Rough figures, taken from calculations and perturbed at random.

According to approximate r2SCAN, the interface segregation energy E_seg with respect to bulk Si for Cl as an interstitial at the interface of Si0.75Ge0.25 on Si(001) (1.69×10¹⁴ per cm²) (remark: the alloy is an ordered stand-in) equals about -0.12 eV.
For interstitial H next to interstitial H in CaF2 (Fm-3m), the E_bind (E_F at the CBM, isolated defects minus complex) expected from approximate HSE06 is about -0.44 eV.
Estimated transition level ε(2-/1-) measured from the VBM for a La substitutional on Ca complexed with a Ca-site vacancy (LaCa–VCa) in cubic CaF2 (remark: at or just beyond a band edge in HSE06) (approximate HSE06): about 9.8 eV.
System: Cu2O(111) (Pn-3m) contacted by Ti(0001) (P63/mmc) (remark: this method failed a lab check: a barrier's change between two metals on one substrate); functional: approximate r2SCAN+rVV10 with HSE06 band edges; p-type Schottky barrier height: about 1.16 eV.
The approximate r2SCAN W_sep (unrelaxed) for Ru3Zr on amorphous Al2O3 (remark: a learned potential made the glass) is 2.28 J m⁻².
When Zn replacing Al or Ga at the interface of Al0.25Ga0.75As grown on GaAs(001) (1.56 × 10¹⁴ atoms per square centimeter) is treated with approximate HSE06, the interfacial segregation energy relative to bulk Al0.25Ga0.75As is about -0.02 eV.
The predicted grain boundary segregation free energy for K in the Rh matrix (T = 900 K), using approximate r2SCAN, is about -1.7 eV.
For an O substitutional on F complexed with an Y substitutional on Ca (OF–YCa) in alpha-CaF2, the approximate HSE06 E_bind (O_F¹⁻ + Y_Ca¹⁺ ⇌ (O_F–Y_Ca)⁰, isolated defects minus complex) is 1.3 eV.
System: a substitutional N impurity complexed with a substitutional Te impurity (NSi–TeSi) in diamond cubic Si; functional: approximate HSE06; E_bind (neutral defects, isolated defects minus complex): 2.24 eV.
The entry for a crystalline Mo3ZrN4/amorphous ZrO2 stack (remark: a learned potential made the glass) records the approximate r2SCAN W_sep (unrelaxed) as about 2.1 J m⁻².
For interstitial Ta diffusion in Y2O3 (Ia-3, bixbyite, +2 charge state, unpaired electrons: 3) (remark: If the spin changes on the way, to 1 unpaired electrons, the barrier in r2SCAN could be as low as 2.12 eV; If the spin changes on the way, to 1 unpaired electrons, the barrier in HSE06 could be as low as 2.26 eV), the migration barrier in all three dimensions at the approximate r2SCAN level of theory is about 1.8 eV.
